These calculated values have been blurred a little, so none is exact

monoclinic ZrO2 (space group P21/c), Sr on Zr's site next to Ta on Zr's site by approximate HSE06 (remark: the host may rearrange around Sr_Zr–Ta_Zr(+1); the host may rearrange around Sr_Zr(0)) => energy lowering upon pairing, Sr_Zr(0) + Ta_Zr(+1) → Sr_Zr–Ta_Zr(+1) -0.05 eV
baddeleyite-type HfO2, strontium atom occupying a hafnium site beside carbon replacing an oxygen atom by approximate HSE06 => binding energy (positive if they attract) (C_O(-1) + Sr_Hf(-2) → C_O–Sr_Hf(-3)) -0.68 eV
α-Al2O3 (space group R-3c), one C atom in place of a host Al atom and Zr on the Al sublattice on neighbouring sites by approximate HSE06 (remark: C_Al–Zr_Al(0) has rearranged away from the named sites) => binding energy (positive if they attract) (between neutral defects) 3.69 eV